1. LiGa2P3O11 (I-4m2), (100) surface, from the bulk band edges: ML-HSE06 E_vac − E_VBM 9.83 eV